# Approximate values from a learned model (not simulated directly)

At the ML-HSE06 level, Ti4H5KN2O7S in P21/c shows an estimated electronic band gap of 2.78 eV.
At the ML-HSE06 level, Cs2Pu2O7 in C2/m shows an estimated electronic band gap of 2.28 eV.
At the ML-HSE06 level, Mn2WO5 in Pbca shows an estimated electronic band gap of 2.90 eV.
At the ML-DD-r2SCANH with spin-orbit coupling level, ZnGaPO in P1 shows an estimated electronic band gap of 1.77 eV.
According to ML-HSE06, CaZnHf2O6 in R-3 has an estimated electronic band gap of 5.94 eV.
According to ML-G0W0 with spin-orbit coupling, LiCaSb in F-43m has an estimated electronic band gap of 2.12 eV.
At the ML-GW (G0W0@HSE06) level, monoclinic LiMgAlSe3 in Cm shows an estimated electronic band gap of 4.48 eV.
At the ML-HSE06 level, trigonal PaV(PO4)2 in P-3m1 shows an estimated electronic band gap of 1.76 eV.
At the ML-HSE06 level, MnPtF8 in C2/m shows an estimated electronic band gap of 2.27 eV.
According to ML-HSE06, NaTe3AlO8 in R-3m has an estimated electronic band gap of 4.60 eV.
According to ML-HSE06+D3, rhombohedral Fr2GeTe2 in R-3m has an estimated electronic band gap of 1.66 eV.
According to ML-HSE06, trigonal GePbAuS2 in P3 has an estimated electronic band gap of 0.65 eV.